Compound, Method, n-SBH [eV]
Cr(110) on CeO2(111), ML-r²SCAN+rVV10 with HSE06 band edges, 0.61